Estimates from a network trained on simulations for real and hypothetical materials (not first-principles results).

According to ML-DFT (r2SCAN), monoclinic CuAgHgGeMo4Se14 (space group #5) (at 300 K) has an isotopically pure κph of 1.0 W/(m K). At the ML-DFT (r2SCAN) level, largely disordered PtY on amorphous ZrO2 (remark: a learned potential made the glass) shows an unrelaxed interfacial separation energy per unit area of 4.1 J m-2. According to ML-DFT (r2SCAN), Be2CSiN4 (space group Pmn21) has an ε∞ (r2SCAN) of 4.3. At the ML-hybrid DFT (HSE06) level, the (010) facet of monoclinic K2CdSiAs2P3 (space group #9) (from the bulk band edges) shows an ionisation energy of 4.2 eV. According to ML-r²SCANh, trigonal lead tantalum oxide (Pb5Ta4O15) (space group #164) has a formation energy per atom of -2.4 eV atom⁻¹. According to ML-DFT (r2SCAN), monoclinic lutetium gallium bromide (LuGaBr8) (space group #12) has an ε∞ (r2SCAN) of 3.4. According to ML-r²SCAN with HSE06 band edges, a native oxygen interstitial in dolomite-type CaSn(BO3)2 (remark: further charges may be stable) has an acceptor ionization energy (0/-) of 3.1 eV. According to ML-hybrid DFT (HSE06), orthorhombic Sc2Al2In2P4Se19 (space group #38) has an ε∞ of 5.5.